Machine-learning estimates, not calculations

{"compound": "ferroelectric orthorhombic HfO2", "system": "defect pair of O-site Si and vanadium at an interstitial site", "method": "ML-estimated HSE06", "remark": "shallow levels aren't counted", "transition level above valence band (+8/+7) [eV]": 1.85}
{"compound": "bixbyite In2O3", "space_group": "Ia-3, no. 206", "system": "As–Zn defect pair (As_In–Zn_In)", "method": "ML-estimated HSE06", "binding energy (positive if they attract) (Fermi level at the conduction band's bottom) [eV]": 0.41}
{"compound": "c-Si", "system": "Cl–F defect pair (Cl_i–F_i)", "method": "ML-estimated HSE06", "binding energy (positive if they attract) (Cl_i(+1) + F_i(-1) → Cl_i–F_i(0)) [eV]": 1.34}
{"compound": "zincblende ZnS", "space_group": "F-43m, no. 216", "system": "diffusion of interstitial Ti, q = 0", "method": "ML-estimated r2SCAN", "migration barrier [eV]": 1.12}
{"compound": "beta-SiC", "system": "Ga–S defect pair (Ga_Si–S_C)", "method": "estimated HSE06", "binding energy (positive if they attract) (between neutral defects) [eV]": 3.31}
{"compound": "wurtzite GaN", "space_group": "P63mc", "system": "interstitial Cr next to interstitial Cu", "method": "ML-estimated HSE06", "remark": "shallow levels aren't counted", "transition level above valence band (+1/0) [eV]": 2.88}
{"compound": "monoclinic ZrO2", "space_group": "P21/c", "system": "K on Zr's site next to Nb on Zr's site", "method": "estimated HSE06", "remark": "shallow levels aren't counted", "transition level above valence band (+2/0) [eV]": 0.88}
{"compound": "wurtzite AlN", "system": "C–Mn defect pair (C_N–Mn_i)", "method": "surrogate HSE06", "remark": "shallow levels aren't counted", "transition level above valence band (+3/+2) [eV]": 0.71}